Approximate values from a learned model for real and hypothetical materials

| formula | symmetry | case | theory | remark | result |
|---|---|---|---|---|---|
| PdAg2Au3 | P21/m | (001) surface | ML-r2SCAN | - | work function 4.91 eV |
| (La₂O₃)₀.₂₂₇(SiO₂)₀.₄₁₇(MgO)₀.₃₅₆ glass | - | - | ML-r2SCAN | a learned potential made the glass | estimated gap with tail states 4.34 eV |